These calculated values have been blurred a little, so none is exact

3C-carborundum, migration of the hydrogen interstitial, q = +1 by approximate DFT-HSE06 => migration barrier for 3D diffusion 0.77 eV
rhombohedral lithium metatantalate, migration of the silicon interstitial, q = +4 by approximate DFT-r2SCAN => migration barrier for 3D diffusion 2.66 eV